Estimates for ideal, clean interfaces

Fm-3m TiC(100) on Fd-3m Fe3O4(100) / surrogate r2SCAN+rVV10 / work of separation (WoS) 3.61 J/m²
Pd3P2S8 (0001) grown on trigonal La2O3 (0001) / surrogate r2SCAN+rVV10 / work of separation (WoS) 0.37 J/m²
Pm-3m MgPd(111) on Fm-3m Ag(111) / surrogate r2SCAN+rVV10 / work of separation (WoS) 2.32 J/m²
HfMo2 (111) grown on Li2AgSb (110) / surrogate r2SCAN+rVV10 (remark: this method failed a lab check: work of separation) / work of separation (WoS) 2.55 J/m²
I4/mmm MoSi2(110) on P63/mcm Zr5Si3(0001) / surrogate r2SCAN+rVV10 / work of separation (WoS) 3.68 J/m²
P63/mmc Re(10-10) on C2/c LaNbO4(110) / surrogate r2SCAN+rVV10 (remark: this method failed a lab check: work of separation) / work of separation (WoS) 1.27 J/m²
CoSi (100) grown on ZrRu (100) / surrogate r2SCAN+rVV10 / work of separation (WoS) 4.03 J/m²
Ti (10-11) grown on ferroelectric orthorhombic ZrO2 (110) / surrogate r2SCAN+rVV10 (remark: this method failed a lab check: work of separation) / work of separation (WoS) 3.17 J/m²
Ti2C (110) grown on BaF2 (110) / surrogate r2SCAN+rVV10 (remark: this method failed a lab check: work of separation) / work of separation (WoS) 1.39 J/m²
Ho (0001) grown on HoMg (110) / surrogate r2SCAN+rVV10 / work of separation (WoS) 2 J/m²
P6/mmm NbB2(10-11) on P-3m1 Sb2Te(0001) / surrogate r2SCAN+rVV10 / work of separation (WoS) 0.88 J/m²
Cd (0001) on top of Ta-terminated tungsten carbide-structured TaN (0001) / surrogate r2SCAN+rVV10 (remark: this method has passed no lab check, and failed one on pairs that react) / interfacial cleavage energy 3.07 J/m²
Li (110) on top of Hf-terminated SrHfO3 (010) / surrogate r2SCAN+rVV10 (remark: this method failed a lab check: a work of adhesion's change between two substrates) / interfacial cleavage energy 1.14 J/m²
Nb4N5 (100) grown on SrF2 (111) / surrogate r2SCAN+rVV10 (remark: this method failed a lab check: work of separation) / work of separation (WoS) 1.24 J/m²
TiSi2 (111) [Fddd] grown on Pb (100) / surrogate r2SCAN+rVV10 / work of separation (WoS) 1.13 J/m²
NdGa2 (0001) grown on Pd3B (010) / surrogate r2SCAN+rVV10 / work of separation (WoS) 3.36 J/m²
SiO2 (110) [I-42d] grown on CaWO4 (112) / surrogate r2SCAN+rVV10 / work of separation (WoS) 1.5 J/m²
ScPO4 (100) grown on K2Te (111) / surrogate r2SCAN+rVV10 / work of separation (WoS) 0.28 J/m²
Pm-3m ZrRu(111) on Fm-3m ThP(100) / surrogate r2SCAN+rVV10 / work of separation (WoS) 3.16 J/m²
NbAs (001) grown on trigonal GeO2 (10-10) / surrogate r2SCAN+rVV10 (remark: this method failed a lab check: work of separation) / work of separation (WoS) 3.76 J/m²
LiGa (111) grown on Hf2Te (001) / surrogate r2SCAN+rVV10 / work of separation (WoS) 0.78 J/m²